Machine-learning estimates, not calculations

We ran surrogate r2SCAN+rVV10 on a CuPN₂ (101) [I4̄2d]/MgSe (100) [Fm3̄m] stack and found that its work per unit area to separate the interface into two free surfaces is 1.2 J/m².
When Pm-3m AuZn(100) on I4/mcm Mo2B(101) is calculated with surrogate r2SCAN+rVV10, the work per unit area to separate the interface into two free surfaces is 3.7 J/m².
When Pnma PtGe(001) on P-6m2 WN(10-10) is calculated with surrogate r2SCAN+rVV10, the work per unit area to separate the interface into two free surfaces is 1.2 J/m².
We ran surrogate r2SCAN+rVV10 on a NdMg₂ (100) [Fd3̄m]/Cu₂HgSiTe₄ (001) [I4̄2m] stack (remark: this method failed a lab check: work of separation) and found that its work per unit area to separate the interface into two free surfaces is 2.1 J/m².